{"compound": "orthorhombic YRuIn2", "space_group": "Cmcm", "system": "neutral missing yttrium atom, Y-rich", "method": "ML-r2SCAN", "formation energy E_f [eV]": 3.1}
{"compound": "amorphous Si47La39Sr9Ti5 oxide", "method": "ML-HSE06", "remark": "a learned potential made the glass", "estimated band gap including tail states [eV]": 5.2}
{"compound": "tetragonal Mg3Co2Rh", "space_group": "P4/mmm", "method": "ML-r2SCAN", "formation energy per atom [eV/atom]": -0.1}
{"compound": "KBiSe2", "space_group": "R-3m", "method": "ML-r2SCAN+rVV10", "valence-band hole effective mass [m₀]": 1.3}
{"compound": "monoclinic KNbO(P2O7)", "space_group": "P2_1/c", "method": "ML-HSE06", "estimated band gap Eg [eV]": 4.9}
{"compound": "orthorhombic Sc6Mn10AlNi4", "space_group": "Amm2", "method": "ML-r2SCAN", "formation energy per atom [eV/atom]": -0.3}
{"compound": "triclinic C11H14N2O4", "space_group": "P-1", "method": "ML-r2SCAN+rVV10", "estimated band gap Eg [eV]": 2.8}
{"compound": "amorphous Si49B39P12 oxide", "method": "ML-r2SCAN+rVV10", "remark": "a learned potential made the glass", "energy of formation from the elements [eV/atom]": -2.7}